Estimated by a model fitted to DFT

Within ML-predicted r2SCAN+rVV10, LaZn(110) covered by TiTc(110) is found to have a work of interfacial separation of 2.96 J m⁻².
Within ML-predicted r2SCAN+rVV10, Ru₂Si(001) covered by PtGe₂(010) is found to have a work of interfacial separation of 2.96 J m⁻².
Within ML-predicted r2SCAN+rVV10, Na(100) covered by TaMoN(001) is found to have a work of interfacial separation of 0.72 J m⁻².
Within ML-predicted r2SCAN+rVV10, GeS(100) covered by NbRu(101) (remark: this method failed a lab check: work of separation) is found to have a work of interfacial separation of 2.1 J m⁻².
Within ML-predicted r2SCAN+rVV10, CuInSe₂(110) covered by HfN(100) (remark: this method failed a lab check: work of separation) is found to have a work of interfacial separation of 1.44 J m⁻².
InGaP₂(001) [zincblende (100)] covered by δ-NbN(100) was studied in ML-predicted r2SCAN+rVV10 (remark: this method failed a lab check: work of separation), where its work of interfacial separation equals 0.99 J m⁻².
Cmcm Hf3AlN(001) on I4/mcm Ta5Si3(211) was studied in ML-predicted r2SCAN+rVV10, where its work of interfacial separation equals 3.49 J m⁻².
CaGe₂O₅(010) covered by CdCl₂(0001) was studied in ML-predicted r2SCAN+rVV10, where its work of interfacial separation equals 0.35 J m⁻².
Co₃O₄(110) covered by Co₂FeAl(110) was studied in ML-predicted r2SCAN+rVV10 (remark: this method failed a lab check: work of separation), where its work of interfacial separation equals 2.46 J m⁻².
Within ML-predicted r2SCAN+rVV10, Ru₅Si₃(110) covered by MnSb(101̄0) is found to have a work of interfacial separation of 2.94 J m⁻².
ErSb(100) covered by Mg(101̄0) was studied in ML-predicted r2SCAN+rVV10, where its work of interfacial separation equals 1.09 J m⁻².
Nb₂O₅(100) covered by Nb₅Te₄(110) was studied in ML-predicted r2SCAN+rVV10 (remark: this method failed a lab check: work of separation), where its work of interfacial separation equals 0.71 J m⁻².
ZnSb(001) covered by Cd(0001) was studied in ML-predicted r2SCAN+rVV10 (remark: this method failed a lab check: work of separation), where its work of interfacial separation equals 0.64 J m⁻².
Within ML-predicted r2SCAN+rVV10, SrHfO₃(001) covered by In(001) (remark: this method failed a lab check: work of separation) is found to have a work of interfacial separation of 0.66 J m⁻².
Pm-3m ScPt(110) on P21/m Nb2Se3(10-1) was studied in ML-predicted r2SCAN+rVV10, where its work of interfacial separation equals 1.37 J m⁻².
Within ML-predicted r2SCAN+rVV10, Fm-3m CaF2(111) on I4/mmm Ca4As2O(001) is found to have a work of interfacial separation of 0.55 J m⁻².